Estimated by a model fitted to DFT

P6/mmm TaB2(10-11) on C2/m Lu2Si2O7(010) / ML-r2SCAN+rVV10 (remark: this method failed a lab check: work of separation) / W_sep 0.83 J m-2
cubic PrB6(111)/tetragonal YPO4(110) / ML-r2SCAN+rVV10 (remark: this method failed a lab check: work of separation) / W_sep 0.98 J m-2
Fm-3m Al(110) on P-6m2 WC(10-10) / ML-r2SCAN+rVV10 / W_sep 3.3 J m-2
Fm-3m Ac(100) on P4/nmm LaSF(001) / ML-r2SCAN+rVV10 (remark: this method failed a lab check: work of separation) / W_sep 1.28 J m-2
I-42d CuInS2(101) on R3m MoS2(0001) / ML-r2SCAN+rVV10 / W_sep 0.26 J m-2
trigonal Ta2C(01-11)/cubic SiGe(110) / ML-r2SCAN+rVV10 (remark: this method failed a lab check: work of separation) / W_sep 2.8 J m-2
C15 YRh2(111)/CrB-type TaB(111) / ML-r2SCAN+rVV10 / W_sep 3.79 J m-2
hexagonal LaZn5(10-10)/rock-salt HoS(100) / ML-r2SCAN+rVV10 / W_sep 1.48 J m-2